Calculated results with some random noise added

| crystal | space group | case | functional | remark | result |
|---|---|---|---|---|---|
| monoclinic HfO2 | P21/c | hydrogen–sulfur defect pair (H_i–S_O) | approximate HSE06 hybrid DFT | a level of S_O–H_i may be missing | transition level above valence band (+1/-1) 3.25 eV |
| AlN | - | titanium–sulfur defect pair (Ti_Al–S_N) | approximate HSE06 hybrid DFT | at or just beyond a band edge in HSE06 | transition level above valence band (0/-1) 5.49 eV |